# Surrogate-model predictions for known or invented materials

ML-r2SCAN+rVV10 predicts that the (1 0 -2) facet of Sc5Ru4Ge [P2/m] has a surface energy per unit area of 2.07 J m⁻².
ML-HSE06 predicts that the (10-1) surface of BaSrTiS4 [P21/m] (from the bulk band edges) has an IP of 5.24 eV.